Machine-learning estimates, not calculations

Crystal  Functional  Remark  Result
cubic Mo(100) on top of tetragonal MgF2(110)  ML-estimated r2SCAN+rVV10  this method failed a lab check: work of separation  work per unit area to separate the interface into two free surfaces 0.9 J m-2
Fm-3m Th(111) on P63mc CdS(10-10)  ML-estimated r2SCAN+rVV10  this method failed a lab check: work of separation  work per unit area to separate the interface into two free surfaces 1.5 J m-2
cubic Co2MnSi(110) on top of tetragonal FePt(101)  ML-estimated r2SCAN+rVV10  -  work per unit area to separate the interface into two free surfaces 3.96 J m-2
Pm-3m RbAu(110) on P-43m Cu3TaTe4(110)  ML-estimated r2SCAN+rVV10  -  work per unit area to separate the interface into two free surfaces 1.02 J m-2
rhombohedral ScCl3(0001) on top of rhombohedral Y6WO12(11-20)  ML-estimated r2SCAN+rVV10  -  work per unit area to separate the interface into two free surfaces 0.35 J m-2
cubic HoTe(100) on top of orthorhombic PtSi(011)  ML-estimated r2SCAN+rVV10  -  work per unit area to separate the interface into two free surfaces 1.63 J m-2
orthorhombic NiGe(001) on top of tetragonal TiGa3(001)  ML-estimated r2SCAN+rVV10  -  work per unit area to separate the interface into two free surfaces 2.61 J m-2
orthorhombic Mg2SiO4(100) on top of tetragonal MnF2(100)  ML-estimated r2SCAN+rVV10  -  work per unit area to separate the interface into two free surfaces 0.79 J m-2
cubic YIr2(110) on top of orthorhombic Y3TaO7(100)  ML-estimated r2SCAN+rVV10  this method failed a lab check: work of separation  work per unit area to separate the interface into two free surfaces 2.38 J m-2
P6/mmm LaGa2(10-11) on Pm-3m SrMg(110)  ML-estimated r2SCAN+rVV10  -  work per unit area to separate the interface into two free surfaces 1.51 J m-2
W(111) [Im-3m] on top of orthorhombic CuTe(001)  ML-estimated r2SCAN+rVV10  -  work per unit area to separate the interface into two free surfaces 2.11 J m-2
cubic NdPt2(100) on top of tetragonal ZnGa2Se4(100)  ML-estimated r2SCAN+rVV10  this method failed a lab check: work of separation  work per unit area to separate the interface into two free surfaces 1.84 J m-2
Fd-3m HfMo2(111) on P42/mnm IrO2(101)  ML-estimated r2SCAN+rVV10  -  work per unit area to separate the interface into two free surfaces 5.85 J m-2
orthorhombic Y4C5(010) on top of orthorhombic TaB(010)  ML-estimated r2SCAN+rVV10  -  work per unit area to separate the interface into two free surfaces 4.2 J m-2
orthorhombic Sr2Ge(001) on top of hexagonal ZnO(10-10)  ML-estimated r2SCAN+rVV10  -  work per unit area to separate the interface into two free surfaces 1.53 J m-2
Ce(111)/polar orthorhombic hafnia-structured HfO2(210)  ML-estimated r2SCAN+rVV10  this method failed a lab check: a work of adhesion's change between two substrates  reversible work per unit area to separate the interface into two free surfaces 1.95 J m-2
orthorhombic Co2Si(101) on top of cubic V(111)  ML-estimated r2SCAN+rVV10  -  work per unit area to separate the interface into two free surfaces 5.27 J m-2
orthorhombic CrB(010) on top of tetragonal NbAs(001)  ML-estimated r2SCAN+rVV10  -  work per unit area to separate the interface into two free surfaces 4.66 J m-2
P-6m2 WC(10-10) on Fm-3m HoTe(100)  ML-estimated r2SCAN+rVV10  -  work per unit area to separate the interface into two free surfaces 2.08 J m-2
hexagonal Os(10-10) on top of hexagonal LaCu2(0001)  ML-estimated r2SCAN+rVV10  -  work per unit area to separate the interface into two free surfaces 3.94 J m-2
cubic Xe(110) on top of monoclinic GdTaO4(010)  ML-estimated r2SCAN+rVV10  -  work per unit area to separate the interface into two free surfaces 0.15 J m-2
cubic KTaO3(100) on top of cubic SrF2(110)  ML-estimated r2SCAN+rVV10  -  work per unit area to separate the interface into two free surfaces 0.51 J m-2
cubic V3Sn(110) on top of tetragonal InBi(001)  ML-estimated r2SCAN+rVV10  -  work per unit area to separate the interface into two free surfaces 2.92 J m-2
tetragonal Mo5Si3(101) on top of orthorhombic PtF4(100)  ML-estimated r2SCAN+rVV10  this method failed a lab check: work of separation  work per unit area to separate the interface into two free surfaces 2.77 J m-2